{"compound": "copper vanadium sulfide CuV3S6", "space_group": "P-62m", "method": "ML-r²SCAN", "resistivity times mean free path [×10⁻¹⁶ Ω m²]": 39.0}
{"compound": "silver scandium selenide AgScSe2", "space_group": "P-3m1", "system": "Hf on the Sc site", "method": "ML-DD-RSH-CAM", "remark": "further charges may be stable", "transition level below conduction band (+1/0) [eV]": 0.02}